Estimates, from a fitted model

For each compound: ML-estimated fundamental band gap [eV]; ML-estimated volume per atom [Å³]
holmium dysprosium sulfide (Ho1.9Dy0.1S3): 2.55 22.5
beryllium cadmium selenide (Be0.8Cd0.2Se) (space group P6_3mc): 3.65 18.91
mercury cadmium telluride (Hg0.4Cd0.6Te): 0.56 33.7
sodium iron nickel oxide (Na0.99Fe0.33Ni0.67O2): 0.97 10.31
ZnO0.9N0.1: 2.83 12.23
KSbTi2S6: 1.37 23.4
barium calcium copper oxide (Ba0.04Ca0.96Cu2O3): 1.10 12.39
P0.05As1.95O5: 4.02 12.10